# Predictions of a model fitted to DFT for real and hypothetical materials (not calculations)

Formula; Space group; System; Method; Surface energy [J/m²]
Sr6Mg2Nb6Ni3N13; Pn-3m; (221) surface; ML-r2SCAN; 1.30
Sc2OSn(10-10) surface; P6_3/mmc; -; ML-r2SCAN; 0.93
GdCuN2(101) surface; P4/nmm; -; ML-r2SCAN; 1.27
NaAl5P4Se2(0001) surface; R3m; -; ML-r2SCAN; 0.51
CaCdZn2Se4(102) surface; I-42m; -; ML-r2SCAN+rVV10; 0.49
Rb2Nb6P3S6(11-20) surface; P-62m; -; ML-r2SCAN; 0.91
HfBi2(010) surface; Pnnm; -; ML-r2SCAN; 0.69
In5Pd4Si6(013) surface; Immm; -; ML-r2SCAN+rVV10; 0.92
Y2PtGe3(110) surface; P-1; -; ML-r2SCAN; 1.00
CrRh6Zn5; Cmmm; (001) surface; ML-r2SCAN; 2.11
W3NbSe6(010) surface; P-1; -; ML-r2SCAN; 0.34
Sm2RhSn(211) surface; Fm-3m; -; ML-r2SCAN; 0.89
ZnSn7As7Cl6F3(101) surface; P2_12_12_1; -; ML-r2SCAN+rVV10; 0.31
BiSb3P6(10-14) surface; R3m; -; ML-r2SCAN+rVV10; 0.42
BaCr2As2(112) surface; I4/mmm; -; ML-r2SCAN; 0.80
Ba2Pt6ZnAs(20-1) surface; C2/m; -; ML-r2SCAN; 0.95